Task: estimate the ML-r2SCAN+rVV10 with HSE06 band edges result for Fm-3m neodymium monoselenide (100) on C2/c yttrium orthosilicate (11-1) (remark: this method failed a lab check; 4f levels left out).
Answer: n-type SBH 1.27 eV